* BaSrTi2O6(100) [perovskite (110)] with a KO(110) overlayer, coincidence cell 2: ML-r2SCAN+rVV10 (remark: this method failed a lab check) work of separation 0.93 J/m²
* SrY2O4(001) with an AuSn4(110) overlayer: ML-r2SCAN+rVV10 (remark: this method failed a lab check) work of separation 0.78 J/m²
* P63/mmc Hf2S(10-10) on P-3m1 CaCd2As2(0001): ML-r2SCAN+rVV10 (remark: this method failed a lab check) work of separation 1.39 J/m²
* MoSe2(0001) with a PtAl(100) overlayer: ML-r2SCAN+rVV10 (remark: this method failed a lab check) work of separation 0.73 J/m²